non-crystalline S29Se44Te8Zr19 | ML-r2SCAN meta-GGA (remark: a learned potential made the glass) | total dielectric constant (electronic + ionic): 15.0
amorphous Zr53Nb32La15 oxide | ML-r2SCAN meta-GGA (remark: a learned potential made the glass) | total dielectric constant (electronic + ionic): 23.8
amorphous Sn59Ga32Al9 oxide | ML-r2SCAN meta-GGA (remark: a learned potential made the glass) | total dielectric constant (electronic + ionic): 13.4
non-crystalline H0.57Si0.34N0.09 (density 2.066 g/cm³) | ML-r2SCAN meta-GGA (remark: a learned potential made the glass) | total dielectric constant (electronic + ionic): 7.8
non-crystalline Na2O-CaO-Nb2O5 (36.1 mol% CaO and 13.1 mol% Nb2O5, balance Na2O) | ML-r2SCAN meta-GGA (remark: a learned potential made the glass) | total dielectric constant (electronic + ionic): 11.5
non-crystalline Si0.56B0.28Ba0.16OxNy (N/(N+O) = 0.43) | ML-r2SCAN meta-GGA (remark: a learned potential made the glass) | total dielectric constant (electronic + ionic): 7.45
non-crystalline S69Se31 | ML-r2SCAN meta-GGA (remark: a learned potential made the glass) | total dielectric constant (electronic + ionic): 5.43
non-crystalline As41Ga36Se23 | ML-r2SCAN meta-GGA (remark: a learned potential made the glass) | total dielectric constant (electronic + ionic): 14.8
amorphous As35In9Se56 | ML-r2SCAN meta-GGA (remark: a learned potential made the glass) | total dielectric constant (electronic + ionic): 14.1
non-crystalline Si0.87Ba0.13O1.87 | ML-r2SCAN meta-GGA (remark: a learned potential made the glass) | total dielectric constant (electronic + ionic): 5.46
non-crystalline Li0.76Si0.24OxNy (N/(N+O) = 0.5) | ML-r2SCAN meta-GGA (remark: a learned potential made the glass) | total dielectric constant (electronic + ionic): 8.6
non-crystalline Hf0.39Al0.33Y0.22Ti0.06OxNy (N/(N+O) = 0.24) | ML-r2SCAN meta-GGA (remark: a learned potential made the glass) | total dielectric constant (electronic + ionic): 17.7
non-crystalline B2Ge32Te66 | ML-r2SCAN meta-GGA (remark: a learned potential made the glass) | total dielectric constant (electronic + ionic): 27.0
non-crystalline N33O5Si62 (density 2.488 g/cm³) | ML-r2SCAN meta-GGA (remark: a learned potential made the glass) | total dielectric constant (electronic + ionic): 12.0
non-crystalline Zr0.59Ti0.29Hf0.12O2 | ML-r2SCAN meta-GGA (remark: a learned potential made the glass) | total dielectric constant (electronic + ionic): 24.6
non-crystalline B2O3-SiO2-P2O5 (34.8 mol% B2O3 and 13.3 mol% P2O5, balance SiO2) | ML-r2SCAN meta-GGA (remark: a learned potential made the glass) | total dielectric constant (electronic + ionic): 3.86
amorphous SiLaBOx (Si:La:B = 90:7:3) | ML-r2SCAN meta-GGA (remark: a learned potential made the glass) | total dielectric constant (electronic + ionic): 4.73
non-crystalline SnO2-GeO2-ZnO (24 mol% GeO2 and 10 mol% ZnO, balance SnO2) | ML-r2SCAN meta-GGA (remark: a learned potential made the glass) | total dielectric constant (electronic + ionic): 13.3
non-crystalline Ta2O5-HfO2-ZrO2 (32.5 mol% Ta2O5 and 6.6 mol% ZrO2, balance HfO2) | ML-r2SCAN meta-GGA (remark: a learned potential made the glass) | total dielectric constant (electronic + ionic): 18.8
non-crystalline Al2O3-ZnO-SrO-B2O3 (31.8 mol% Al2O3, 13.5 mol% SrO and 3.4 mol% B2O3, balance ZnO) | ML-r2SCAN meta-GGA (remark: a learned potential made the glass) | total dielectric constant (electronic + ionic): 9.8
amorphous Al80Ba15B5 oxynitride with 47% N | ML-r2SCAN meta-GGA (remark: a learned potential made the glass) | total dielectric constant (electronic + ionic): 10.3
amorphous Zr85Y15 oxide | ML-r2SCAN meta-GGA (remark: a learned potential made the glass) | total dielectric constant (electronic + ionic): 23.3
non-crystalline Al2O3-La2O3-ZrO2 (24.5 mol% La2O3 and 18.2 mol% ZrO2, balance Al2O3) | ML-r2SCAN meta-GGA (remark: a learned potential made the glass) | total dielectric constant (electronic + ionic): 14.7
amorphous Si66Fe34 oxynitride with 41% N | ML-r2SCAN meta-GGA (remark: a learned potential made the glass) | total dielectric constant (electronic + ionic): 8.3